compound  space group  method  average linear thermal expansivity at room temperature [ppm/°C]
Zn$_{5}$Ga$_{2}$P$_{4}$ (zinc gallium phosphide)  Cmce  ML-DFT (r2SCAN)  13.2